These calculated values have been blurred a little, so none is exact.

Evaluating the three-dimensional diffusion barrier (upper limit) for diffusion of interstitial chromium in GeO$_{2}$ (P4$_{2}$/mnm, rutile, +3 charge state, unpaired electrons: 3) with approximate DFT (r2SCAN) gives about 1.6 eV.
Turning to a nearest-neighbor O$_\text{i}$–Zr$_\text{Hf}$ pair in monoclinic HfO$_{2}$, the approximate hybrid DFT (HSE06) metastable (+/0) donor level below the conduction band amounts to 4.61 eV.
Note on the 2D heterostructure ZrSeS/antimonene (remark: unreliable, as it has next to no gap): ΔE$_{c}$ (ZrSeS relative to antimonene) with approximate r²SCAN+rVV10 with HSE06 band edges is -1.6 eV.
If approximate hybrid DFT (HSE06) is used for a nearest-neighbor V$_\text{O}$–N$_\text{O}$ pair in ferroelectric orthorhombic HfO$_{2}$ (remark: a level of N_O–v_O may be missing), the resulting metastable (3+/2+) triple donor level below the conduction band is 3.18 eV.
With the approximate hybrid DFT (HSE06) functional, the (3−/4−) transition level below the conduction band for Mg on Al's site next to a vacancy of Al in wurtzite AlN (P63mc) (remark: Mg_Al–v_Al(-4) may not be converged; Mg_Al–v_Al can rearrange into a lower defect) works out to 2.0 eV.
Result for a nearest-neighbor N$_\text{O}$–Ca$_\text{Zr}$ pair in monoclinic O$_{2}$Zr, approximate DFT (r2SCAN) level, (3+/2+) triple donor level above the valence band: 0.2 eV.
Note that the approximate r²SCAN+rVV10 with HSE06 band edges ΔE$_{v}$ (MoSTe relative to ZrSeS) for the 2D heterostructure ZrSeS/MoSTe (remark: unreliable, as it has next to no gap; this method failed a lab check: barrier for holes) is 1.78 eV.
Approximate DFT (r2SCAN) | Cu alloyed with Au (T = 450 K) | intergranular segregation free energy | -0.35 eV
The predicted intergranular segregation free energy for Si in Au at 750 K, using approximate DFT (r2SCAN), is -0.5 eV.
For the GB segregation energy E$_{seg}$ per defect of the Co Σ9(221) GB + S (interstitial, site 1), approximate DFT (r2SCAN) yields -0.72 eV.
What does approximate r²SCAN (VASP, unrelaxed, k points: 2) give for the segregation energy relative to the bulk of Ga for Si in plane 2 (site 4, with 2 Co and 3 Si as neighbours) at a contact of amorphous Co0.50Si0.50 on Si, sample 1? -0.14 eV.
[approximate DFT (r2SCAN)] The work of adhesion W$_{ad}$ for rigid separation for the largely disordered Zr$_{3}$Ni/a-HfO$_{2}$ interface, with 7 interfacial O atoms per nm² (remark: a learned potential made the glass) is about 3.1 J/m2.
Method: approximate DFT (r2SCAN); property: lowest total energy found for defects 5.04 Å apart minus that of the nearest pair in the 0 charge state; structure: a nearest-neighbor N$_\text{O}$–F$_\text{O}$ pair in hexagonal La$_{2}$O$_{3}$; value: about 0.09 eV.
